Machine-learning estimates, not calculations

Compound & Theory & Interfacial work of separation [J m⁻²] \\
\hline
Pm-3m MgAu(100) on I4/m Ta4N5(001) & surrogate r2SCAN+rVV10 & 1.8 \\
film of P4/nmm LaOBr(001) on Imma Zn$_2$SnO$_4$(001) [spinel (100)] & surrogate r2SCAN+rVV10 & 0.3 \\